Surrogate-model predictions

* wurtzite AlN, substitutional Al on the N sublattice paired with Ga substituting for N: ML-HSE06 (remark: shallow levels aren't counted) transition level for +5/+4 relative to the VBM 0.15 eV